Machine-learning estimates, not calculations

We ran ML-estimated r2SCAN+rVV10 on F-43m SiC(100) on P4/nmm BiOI(001) and found that its W_sep is 0.49 J m⁻².
When Fm-3m TaC(100) on I41/a CaMoO4(001) is calculated with ML-estimated r2SCAN+rVV10 (remark: this method failed a lab check: work of separation), the W_sep is 1.41 J m⁻².
We ran ML-estimated r2SCAN+rVV10 on YOF (01-12) covered by Hf3Si2 (100) (remark: this method failed a lab check: work of separation) and found that its W_sep is 2.1 J m⁻².
When ZrIr3 (110) covered by NiSb (0001) is calculated with ML-estimated r2SCAN+rVV10, the W_sep is 4.04 J m⁻².